Calculated results with some random noise added

rutile TiO2 (P42/mnm), vacant Ti site beside F on the O site / approximate HSE06 (remark: sensitive to the host's soft mode; F_O–v_Ti can rearrange into a lower defect) / complex binding energy for total charge -3: 0.4 eV
2H-MoS2 (P63/mmc), selenium on the sulfur site beside oxygen at a sulfur site / approximate HSE06 / binding energy at E_F = the valence band's top: 0.01 eV
monoclinic HfO2, nearest-neighbor pair of Nb in place of one Hf atom and substitutional Ca on the Hf sublattice / approximate HSE06 (remark: the host may rearrange around Ca_Hf(0)) / binding energy (positive if they attract) (between neutral defects): 2.32 eV
garnet Y3Al5O12, Li in interstitial configuration in the +1 charge state / approximate r2SCAN / energy barrier for diffusion (excluding formation) (in all three dimensions): 0.2 eV